La2O2GeN2 in Cmce, orthorhombic by ML-hybrid DFT (HSE06) => estimated energy band gap 2.8 eV
KCuPO4 in Pbca by ML-r2SCAN+U+rVV10 => heat of formation -2.1 eV/atom
Zr0.75Sc0.25O1.875 glass by ML-r2SCAN+rVV10 (remark: a learned potential made the glass) => density 5.2 g cm⁻³
As30Se39Si8Te23 glass by ML-r2SCAN+D3 (remark: a learned potential made the glass) => estimated Eg excluding tail states 1.5 eV
Na2Mo3Se4 in P-1 by ML-hybrid DFT (HSE06) => heat of formation -0.9 eV/atom
RhRu2Sc4Ge in R-3m, rhombohedral by ML-DFT (r2SCAN) => shear modulus 55 GPa
ZnSn2O5 in Cmcm, Mg on Sn's site by ML-hybrid DFT (HSE06) (remark: further charges may be stable) => E(0/1+) - E_VBM 0.4 eV
glassy Al7Cu71Si11Y11 by ML-DFT (r2SCAN) (remark: a learned potential made the glass) => density 7.1 g cm⁻³
amorphous Hf91Si9 oxide by ML-DFT (r2SCAN) (remark: a learned potential made the glass) => low-frequency dielectric constant 17
Cd5OS4 in I-4m2, Ga on S's site by ML-hybrid DFT (HSE06) (remark: further charges may be stable) => E(1−/0) - E_VBM 1.8 eV
GaBaH5 (001) surface in Pnma, orthorhombic by ML-DFT (r2SCAN) => specific surface energy 0.3 J m-2
Ba2AuSb in Fm-3m by ML-r2SCAN+rVV10 => average electron effective mass 0.21 m₀